Machine-learning estimates, not calculations

compound & method & remark & work of separation [J/m²] \\
\hline
C2/m TiO(001) on I4/mmm MoSi2(101) & ML-predicted r2SCAN+rVV10 & - & 2.3 \\
HoAs(100) [Fm$\bar{3}$m] on a MoS$_2$(0001) [R3m] substrate & ML-predicted r2SCAN+rVV10 & this method failed a lab check: work of separation & 0.6 \\
TaB(010) [Cmcm] on a SrSnO$_3$(001) [Pnma] substrate & ML-predicted r2SCAN+rVV10 & this method failed a lab check: work of separation & 3.72 \\
Fddd TiSi2(010) on Fm-3m SrF2(111) & ML-predicted r2SCAN+rVV10 & this method failed a lab check: work of separation & 0.55 \\